ML-r2SCAN+rVV10 predicts that orthorhombic F₂N₃Rh (I2₁2₁2₁) has an estimated bandgap energy of 1.89 eV.

ML-GW (G₀W₀@r2SCAN) gives rhombohedral InLiS₂ (R3̄m) an estimated bandgap energy of 3.13 eV.

ML-DFT (r2SCAN) gives orthorhombic FeNbSb₂ (Pnma) an intrinsic resistivity at 300 K of 91 uOhm cm.

ML-r2SCAN+rVV10 gives amorphous Ta59Al28Zr13 oxide (remark: a learned potential made the glass) a ΔE_f of -3.15 eV atom⁻¹.

ML-DFT (r2SCAN) predicts that a (21̄1̄3)-oriented rhombohedral AlCa₂NbO₆ surface (R3̄) has a surface energy per unit area of 1.42 J m-2.

ML-r2SCAN+rVV10 predicts that amorphous gallium-antimony (53 at.% Ga and 47 at.% Sb) (remark: a learned potential made the glass) has a dens. of 5.78 g/cm^3.

ML-r2SCAN+rVV10 predicts that a-Al-Zr-Nb-O (cation ratio Al:Zr:Nb = 65:27:8) (remark: a learned potential made the glass) has a dens. of 4.10 g/cm^3.

ML-r2SCAN+rVV10 predicts that rhombohedral AgIIn₃₁P₃₁ (R3m) has a CBM effective mass of 0.091 m₀.

ML-DFT (r2SCAN) gives monoclinic Ba₅Ca₅O₁₂Pb₂ (C2/c) an estimated bandgap energy of 2.70 eV.

ML-r2SCAN with HSE06 band edges predicts that a vacant nitrogen site in monoclinic GaN₃Sc₂ (Cc) (growth conditions giving the lowest defect formation energy) (remark: further charges may be stable) has a formation energy ΔE_f with the Fermi level at the center of the bandgap of 1.29 eV.

ML-r2SCAN+rVV10 gives tetragonal AgYTe₂(100)/hexagonal MoTe₂(0001) (remark: this method failed a lab check) a work of interfacial separation of 0.18 J m-2.

ML-r2SCAN+rVV10 with HSE06 band edges gives Fm-3m LaS(100) on C2/m Al2O3(100) (remark: this method failed a lab check) an n-type SBH of 0.84 eV.

ML-DFT (r2SCAN) gives monoclinic Cu₂SeSnTe₂ (Cc) a G of 23.3 GPa.

ML-r2SCAN+rVV10 predicts that P4/nmm LiOH(001) on P3121 Te(10-10) (remark: this method failed a lab check) has a work of interfacial separation of 0.18 J m-2.

ML-r2SCAN+rVV10 gives the monolayer PtSe₂/Pd(100) interface a work per unit area to rigidly separate the interface of 1.79 J m-2.

ML-r2SCAN with HSE06 band edges gives Si on Ga's site in GaN (F-43m) (in the growth that favours it most) (remark: further charges may be stable) a formation energy ΔE_f with the Fermi level at the center of the bandgap of -0.61 eV.

ML-r2SCAN+rVV10 gives amorphous Pd53Si27P20 oxide (remark: a learned potential made the glass) a dens. of 4.20 g/cm^3.

ML-r2SCAN+rVV10 with HSE06 band edges gives R32 Ni3Se2(01-12) on Pm-3m SrTiO3(110) (remark: this method failed a lab check) an n-type SBH of 0.43 eV.

ML-DFT (r2SCAN) gives a neutral Cu vacancy in ZnCu2O3 (Cmmm) (Cu-rich) a ΔE_f of 1.86 eV.

ML-r2SCAN+rVV10 gives orthorhombic Br₅Cs₂ISn₂ (Amm2) a CBM effective mass of 0.222 m₀.

ML-DFT (r2SCAN) gives Zn/GaSb(110) an interfacial energy γ of 0.64 J m-2.

ML-r2SCAN+rVV10 gives orthorhombic AgCsTe (Pmma) (T = 300 K) a k_L (no isotope scattering) of 0.48 W/(m·K).

ML-DFT (r2SCAN) predicts that Mg2Sb2O7 (C2/m) has an electronic dielectric constant of 3.30.

ML-DFT (r2SCAN) predicts that cobalt-titanium-phosphorus metallic glass (75 at.% Co, 18 at.% Ti and 7 at.% P) (remark: a learned potential made the glass) has a dens. of 7.78 g/cm^3.

ML-DFT (r2SCAN) predicts that the a-SiO₂/a-HfO₂ heterostructure with a ternary oxide interlayer of 50 cation% Rb and 50 cation% Ta (remark: a learned potential made the glass; this method failed a lab check; the HfO2 is largely crystalline) has a ΔV_th of -1.183 V.

ML-r2SCAN+rVV10 predicts that Ti₂N(111) (anti-rutile structure) with a Sn(100) overlayer (remark: this method failed a lab check) has a work of separation (WoS) of 1.90 J m-2.

ML-r2SCAN with HSE06 band edges gives aluminum replacing barium in monoclinic BaO₄SiZn (Cm) (growth conditions giving the lowest defect formation energy) (remark: further charges may be stable) a formation energy ΔE_f with the Fermi level at the center of the bandgap of 2.14 eV.

ML-r2SCAN with HSE06 band edges gives Al on N's site in Al7BN8 (P-3m1) (remark: further charges may be stable) a (+1/0) CTL above the VBM of 3.55 eV.

ML-DFT (r2SCAN) gives a-Al-Na-Si-Mg-O (cation ratio Al:Na:Si:Mg = 38:29:19:14) (remark: a learned potential made the glass) a static relative permittivity ε_r of 7.05.

ML-r2SCAN+U gives a neutral Ta vacancy in Ta3Mo2W3O20 (P-4m2) (Ta-rich) a ΔE_f of 7.68 eV.

ML-r2SCAN+rVV10 gives Ti(0001) on TiO2(100) (rutile structure) (remark: this method failed a lab check) a work of separation (WoS) of 3.26 J m-2.

ML-DFT (r2SCAN) gives the a-SiO₂/a-HfO₂ heterostructure with a ternary oxide interlayer of 75 cation% Ga and 25 cation% Ho (remark: a learned potential made the glass; this method failed a lab check; the HfO2 is largely crystalline) a ΔV_th of -0.020 V.